Estimated by a model fitted to DFT

ML-estimated r2SCAN+rVV10 gives a Ni(111) coating on Ti-terminated Ti₃SiC₂(0001) (312 MAX structure) (remark: this method has passed no lab check, and failed one on pairs that react) a work of interfacial separation per unit area of 5.35 J/m^2.
ML-estimated r2SCAN+rVV10 predicts that SrSn(001) [Cmcm] on Cr₃C₂(001) [Pnma] has an interface separation energy of 1.89 J/m^2.
ML-estimated r2SCAN+rVV10 predicts that WTe₂(001) [Pmn2₁] on CdSe(10-10) [P6₃mc] (remark: this method failed a lab check: work of separation) has an interface separation energy of 0.25 J/m^2.
ML-estimated r2SCAN+rVV10 gives Cmcm CaTi2O4(001) on P63mc Ru7B3(10-10) an interface separation energy of 2.89 J/m^2.
ML-estimated r2SCAN+rVV10 predicts that CaSnO₃(0001) [R-3] on ZrSe₃(001) [P2₁/m] has an interface separation energy of 0.42 J/m^2.
ML-estimated r2SCAN+rVV10 predicts that CuPd(110) on Nb2C(0001) (anti-CdI2 structure) (remark: this method has passed no lab check, and failed one on pairs that react) has a work of interfacial separation per unit area of 4.65 J/m^2.
ML-estimated r2SCAN+rVV10 gives TbTe(100) [Fm-3m] on ZnSnSb₂(100) [I-42d] (remark: this method failed a lab check: work of separation) an interface separation energy of 0.84 J/m^2.
ML-estimated r2SCAN+rVV10 gives Pm-3m NdCd(111) on P63mc CdBr2(0001) [4H polytype] (remark: this method failed a lab check: work of separation) an interface separation energy of 0.94 J/m^2.
ML-estimated r2SCAN+rVV10 gives Pm-3m NdZn(100) on F-43m CdTe(110) (remark: this method failed a lab check: work of separation) an interface separation energy of 1.48 J/m^2.
ML-estimated r2SCAN+rVV10 predicts that Si(110) [Fd-3m] on YPtSb(110) [F-43m] has an interface separation energy of 2.07 J/m^2.
ML-estimated r2SCAN+rVV10 predicts that Ca(100) [Fm-3m] on Cu(111) [Fm-3m] has an interface separation energy of 2.07 J/m^2.
ML-estimated r2SCAN+rVV10 gives ScB₂(10-11) [P6/mmm] on Yb(100) [Fm-3m] an interface separation energy of 2.14 J/m^2.